SbSnTe2 in P-4m2, #115 / ML-r²SCAN / E_form: -0.1 eV per atom
glassy Ta12.3Ti10.4Nb4Si4O69.4 / ML-r2SCAN+rVV10 (remark: a learned potential made the glass) / energy of formation: -3.1 eV per atom
ZnCa3Te4 in P-43m, #215 / ML-HSEsol / static dielectric constant κ: 7
BeZnTe2 in Pmn2_1, #31, single Zn ↔ Be site swap, charge: 0 / ML-r²SCAN / energy required to interchange two atoms on nearby lattice sites: 0.0 eV
MgBa2TeO6 in C2/m, #12, at 300 K / ML-r²SCAN / lattice thermal conductivity κl in the absence of isotopic disorder: 3.2 W/mK
ZnRh in Pmma, #51, vacancy-mediated Rh self-diffusion, path: the easiest / ML-r2SCAN on a learned potential's paths / migration barrier: 2.0 eV
Ti(11-20)/monolayer α-In2Se3 (tetrahedral In down) contact / ML-r2SCAN+rVV10 with HSE06 band edges (remark: this method failed a lab check) / n-type barrier height: 0.4 eV
glassy arsenic-antimony-tellurium-selenium (15 at.% As, 22 at.% Sb, 42 at.% Te and 21 at.% Se) / ML-r2SCAN+rVV10 (remark: a learned potential made the glass) / energy of formation: 0.0 eV per atom
Se2TiMoO6 in Cccm, #66 / ML-r2SCAN+U / bulk modulus: 81 GPa
Mg0.375Zn0.625O/Al0.8125Ga0.1875N on ZnO(0001) / ML-HSE06+SOC (remark: this method failed a lab check) / ΔEv (Mg0.375Zn0.625O relative to Al0.8125Ga0.1875N): 0.1 eV
elemental boron in Fd-3m, #227 / ML-r²SCAN / average linear thermal expansion coefficient at room temperature: 3 ppm/°C
In2Na2S3 in C2/m, #12, at 300 K / ML-r²SCAN / lattice thermal conductivity κl in the absence of isotopic disorder: 2.0 W/mK